Please note that all values here are machine-learned estimates of the indicated method's results, not actual calculations or measurements. Some random noise has been added.

For one vanadium atom in an interstitial position in the first coordination shell of Al at a site normally held by Si in SiGe, ML-predicted HSE06 gives the binding energy (neutral pair relative to its separate neutral parts, positive if bound) as 1.7 eV.
Note on interstitial S at the junction of HfSn and Si(001) (remark: an idealized interface): bulk-to-interface transfer energy (dopant energy at the best interface site minus that in the semiconductor) with ML-predicted r2SCAN is -2.5 eV.
For reference, the ML-predicted r2SCAN solute segregation energy (energy with the dopant at its preferred interface site less that with it in the semiconductor) for Be on the Si sublattice placed at the TaGe2-on-Si(110) interface (remark: an idealized interface) is -1.9 eV.
Here the binding energy (neutral pair relative to its separate neutral parts, positive if bound) for C at an interstitial site in the first coordination shell of one Zr atom in an interstitial position in SiGe, ordered as zinc blende (the real alloy is random) is given by ML-predicted HSE06 as about 1.7 eV.
Using ML-predicted HSE06, we find that the incremental binding energy (separate cluster and interstitial minus the combined complex, all neutral) for an extra Ru atom between lattice sites trapped by the InV complex in silicon is 3.1 eV.
The ML-predicted HSE06 prediction for the incremental interstitial binding energy of the defect in Si made by adding a single Al interstitial to a vacant site bordered by two In in substitutional positions (remark: all defects neutral) is 3.2 eV.
For Sn at a site normally held by Si at an interface site in the Hf5Ge3 (Mn5Si3 type)/Si(001) stack (remark: an idealized interface), the energy of segregation (dopant at the optimal interface site minus dopant in the semiconductor) expected from ML-predicted r2SCAN is about -0.8 eV.
For the Cl interstitial at the interface that Si(001) forms with YGe (remark: an idealized interface), the interfacial segregation energy (energy at the preferred interface site, taking the semiconductor interior as zero) at the ML-predicted r2SCAN level of theory is about -3.3 eV.
Within ML-predicted r2SCAN, the relaxed separation work for the Os(0001)/rutile-type GeO2(110) junction incorporating 7.0e14 F atoms per square centimetre (remark: not checked against measurements) comes to about 0.7 J/m2.
For the association energy (energy released on pairing, with all species neutral) of ZnS (F-43m) with Mg at a site normally held by Zn sitting right next to Sb at a site normally held by S, ML-predicted HSE06 yields 0.12 eV.
Property: relaxed interfacial work of separation; system: the Cd(0001)-on-scheelite-type BaWO4(001) interface carrying an amount of Al equivalent to 3/4 ML (remark: this method failed a lab check: a work of adhesion's change between two substrates); ML-predicted r2SCAN+rVV10 value: about 0.75 J/m².
With the ML-predicted HSE06 functional, the total binding energy (neutral cluster relative to all its separate neutral parts, positive if bound) for the vacancy-dopant cluster InC3V in silicon works out to about 2.89 eV.
Using ML-predicted r2SCAN, we find that the segregation energy (dopant energy at the best interface site minus that inside the semiconductor) for an interstitial Mo atom where Yb (fcc) meets Si(111) (remark: an idealized interface) is about -1.7 eV.
Q: What is the ML-predicted r2SCAN best-site segregation energy (interface minus semiconductor interior) for substitutional P on the Si site at the interface between Pt2Si and Si(111) (remark: an idealized interface)? A: -0.4 eV.
